# Output of a DFT surrogate

With ML-HSE06, we obtain for Cr2USe6 in C2/m a predicted band gap of 0.19 eV.